| Compound | Functional | Interface energy E$_{int}$ [J/m²] |
|---|---|---|
| Ca$_2$In/AlGaAs$_2$(001) | ML-r²SCAN | -1.03 |
| YPd$_3$/GaN(000$\bar{1}$) | ML-r²SCAN | 1.17 |
| ScB$_{12}$/BP(001) | ML-r²SCAN | 1.76 |
| HfGe$_2$/CdZnTe$_2$(001) | ML-r²SCAN | 0.31 |
| Ti2Ga on ZnS(110) | ML-r²SCAN | 0.10 |
| AuAl$_2$/Ge(110) | ML-r²SCAN | 0.90 |
| Pt$_2$Ge/3C-SiC(001) | ML-r²SCAN | 0.36 |
| CuGa$_2$/c-BN(001) | ML-r²SCAN | 4.31 |